Calculated results with some random noise added

4H-SiC, C_Si substitution next to substitutional chlorine on the carbon sublattice / approximate HSE06 (remark: C_Si–Cl_C can rearrange into a lower defect) / +1/0 level relative to the VBM: 2.06 eV
HfZrO4 [Pc], single Ta atom replacing Hf and a single F atom replacing O side by side, an ordered alloy / approximate HSE06 / ε(+2/+1) − E_V: 4.62 eV